Estimated by a model fitted to DFT

crystal & method & remark & ideal work of separation [J/m2] \\
\hline
Pm$\bar{3}$m ZrIr$_3$(110)/P6$_3$/mmc InGaO$_3$(11$\bar{2}$0) junction & ML-r²SCAN+rVV10 & this method failed a lab check: work of separation & 2.6 \\
Pnma Ni2Ge(100) on Fm-3m Pd(110) & ML-r²SCAN+rVV10 & - & 3.9 \\
Pm$\bar{3}$m ErMg(100)/F$\bar{4}$3m LiAlSi(100) junction & ML-r²SCAN+rVV10 & this method failed a lab check: work of separation & 2.6 \\
Pm$\bar{3}$m NdCd(100)/P$\bar{6}$m2 molybdenum phosphide (10$\bar{1}$0) junction & ML-r²SCAN+rVV10 & - & 2.6 \\
P4/mmm iron platinum (001)/P4$_2$/nmc zirconia(001) junction & ML-r²SCAN+rVV10 & this method failed a lab check: work of separation & 2 \\
P3$_1$21 IrGe$_4$(0001)/P6$_3$22 nickel nitride (0001) junction & ML-r²SCAN+rVV10 & - & 3.5 \\
AgMg(110) on SnO2(101) (rutile structure) & ML-r²SCAN+rVV10 & this method failed a lab check: a work of adhesion's change between two substrates & 2.6 \\
I4/mmm La$_2$BiO$_2$(103)/Im$\bar{3}$m tungsten(100) junction & ML-r²SCAN+rVV10 & - & 2.2 \\
Fm$\bar{3}$m barium magnesium tungstate (100)/P$\bar{4}$m2 Ga$_2$AsP(001) [zincblende (100)] junction & ML-r²SCAN+rVV10 & - & 1.6 \\
Fm$\bar{3}$m copper(110)/Fm$\bar{3}$m lithium hydride (100) junction & ML-r²SCAN+rVV10 & this method failed a lab check: work of separation & 1.3 \\
Pa$\bar{3}$ palladium diantimonide (110)/P6$_3$/mmc ruthenium(0001) junction & ML-r²SCAN+rVV10 & - & 2.9 \\
P63/mmc CrSb(10-10) on I-42d AgAlSe2(101) & ML-r²SCAN+rVV10 & this method failed a lab check: work of separation & 0.9 \\
Fm$\bar{3}$m palladium(100)/R$\bar{3}$m RbHoS$_2$(0001) junction & ML-r²SCAN+rVV10 & this method failed a lab check: work of separation & 0.4 \\
P$\bar{3}$m1 Sb$_2$Te(0001)/Im$\bar{3}$m vanadium(111) junction & ML-r²SCAN+rVV10 & - & 3 \\
P$\bar{6}$m2 tantalum nitride (10$\bar{1}$1)/R$\bar{3}$m RbLaO$_2$(10$\bar{1}$4) junction & ML-r²SCAN+rVV10 & this method failed a lab check: work of separation & 2 \\
P6$_3$/mmc technetium(10$\bar{1}$1)/P6$_3$/mmc Ti$_2$AlN(0001) junction & ML-r²SCAN+rVV10 & - & 5.9 \\
Fm$\bar{3}$m calcium(111)/Pm$\bar{3}$n V$_3$Sn(100) junction & ML-r²SCAN+rVV10 & - & 2.1 \\
P$\bar{3}$m1 titanium diselenide (0001)/P6/mmm yttrium disilicide (10$\bar{1}$0) junction & ML-r²SCAN+rVV10 & - & 0.4 \\
P6$_3$/mcm Ta$_5$N$_6$(0001)/P6/mmm SrPd$_5$(0001) junction & ML-r²SCAN+rVV10 & - & 3.5 \\
I4$_1$/amd molybdenum monoboride (001)/Fm$\bar{3}$m lead selenide (111) junction & ML-r²SCAN+rVV10 & this method failed a lab check: work of separation & 0.8 \\
Fd-3m YNi2(111) on P6/mmm NbAu2(11-20) & ML-r²SCAN+rVV10 & - & 3.6 \\
I4$_1$/amd tungsten monoboride (001)/P6$_3$mc gallium nitride (10$\bar{1}$0) junction & ML-r²SCAN+rVV10 & this method failed a lab check: work of separation & 2.3 \\
Fm$\bar{3}$m zirconium dodecaboride (110)/Fm$\bar{3}$m germanium telluride (110) junction & ML-r²SCAN+rVV10 & this method failed a lab check: work of separation & 1.7 \\
Pnma CaTiO3(010) on R-3m SmSI(0001) & ML-r²SCAN+rVV10 & - & 0.4 \\